Properties predicted by machine learning:

Calculations on Sr2YCrO5 (space group P4/nmm) with ML-r²SCAN yield a volumetric mass density of 5.15 g/cm3.